Machine-learning estimates, not calculations

When KTbS2 (10-14)/CaMg2As2 (10-11) is calculated with ML-predicted r2SCAN+rVV10, the W_sep is 0.7 J/m2.
When Fm-3m Cu(111) on I41/amd HfSiO4(101) is calculated with ML-predicted r2SCAN+rVV10 (remark: this method failed a lab check: work of separation), the W_sep is 1.1 J/m2.
When Mg (0001)/BaAg2 (011) is calculated with ML-predicted r2SCAN+rVV10, the W_sep is 1.1 J/m2.
When ZrSiS (001)/AgInS2 (101) is calculated with ML-predicted r2SCAN+rVV10 (remark: this method failed a lab check: work of separation), the W_sep is 0.4 J/m2.
We ran ML-predicted r2SCAN+rVV10 on YNi2 (111)/LaCu2 (0001) and found that its W_sep is 2.9 J/m2.
When C2/c SrGeO3(10-1) on P4/mmm K2PdCl4(001) is calculated with ML-predicted r2SCAN+rVV10, the W_sep is 0.4 J/m2.
When Li (100)/LuPd (110) is calculated with ML-predicted r2SCAN+rVV10, the W_sep is 1.4 J/m2.
We ran ML-predicted r2SCAN+rVV10 on Mo2C (010)/Au (110) and found that its W_sep is 3.1 J/m2.
When I4/mmm Gd2BiO2(101) on Cmcm NiB(110) is calculated with ML-predicted r2SCAN+rVV10, the W_sep is 1.7 J/m2.
When Sr (0001)/monoclinic MoO2 (010) is calculated with ML-predicted r2SCAN+rVV10, the W_sep is 2.4 J/m2.
We ran ML-predicted r2SCAN+rVV10 on AgIn5Se8 (001)/SrHfO3 (101) and found that its W_sep is 0.7 J/m2.
We ran ML-predicted r2SCAN+rVV10 on TbTe (100)/CoAl (100) and found that its W_sep is 2.9 J/m2.
We ran ML-predicted r2SCAN+rVV10 on LaRh2 (111)/InNbO4 (010) (remark: this method failed a lab check: work of separation) and found that its W_sep is 2.1 J/m2.
When P-4m2 AlGaAs2(100) [zincblende (110)] on I-42d MgGeP2(001) is calculated with ML-predicted r2SCAN+rVV10, the W_sep is 1.6 J/m2.
We ran ML-predicted r2SCAN+rVV10 on PrPt2 (100)/Cu2ZnSnSe4 (001) (remark: this method failed a lab check: work of separation) and found that its W_sep is 2.6 J/m2.
We ran ML-predicted r2SCAN+rVV10 on LaMg2 (110)/TaN (11-20) [P-62m] and found that its W_sep is 3 J/m2.
When Pmmn Cu3Al(001) on Pm-3m BaMoO3(100) is calculated with ML-predicted r2SCAN+rVV10, the W_sep is 1.8 J/m2.
We ran ML-predicted r2SCAN+rVV10 on Sc3InN (100)/MnIr (112) and found that its W_sep is 3.3 J/m2.
When La (001) on Nb-terminated Nb2AlC (0001) is calculated with ML-predicted r2SCAN+rVV10 (remark: this method has passed no lab check, and failed one on pairs that react), the W_sep is 2.9 J/m2.
We ran ML-predicted r2SCAN+rVV10 on RuO2 (110)/Ni3C (10-14) and found that its W_sep is 2.6 J/m2.
When P42/mnm TaO2(100) on Fm-3m Ar(111) is calculated with ML-predicted r2SCAN+rVV10 (remark: this method failed a lab check: work of separation), the W_sep is 0.2 J/m2.
We ran ML-predicted r2SCAN+rVV10 on Cu2CdGeTe4 (001)/AgGaSe2 (101) and found that its W_sep is 0.4 J/m2.
We ran ML-predicted r2SCAN+rVV10 on NiTe2 (0001)/Ba2PCl (10-14) (remark: this method failed a lab check: work of separation) and found that its W_sep is 0.7 J/m2.
When NbGe2 (0001)/Hf3Si2 (100) is calculated with ML-predicted r2SCAN+rVV10, the W_sep is 3.3 J/m2.